ML estimates (not calculations)

compound  space group  case  functional  remark  result
Mn4N2P3Ti  P4_2/m  V_N× center, N-rich limit  ML-DFT-r2SCAN  -  formation energy 1.79 eV
amorphous Zr53Si32Hf15 oxide  -  -  ML-r2SCAN with HSE06's shift  a learned potential made the glass; this method failed a lab check  predicted Tauc gap 5.40 eV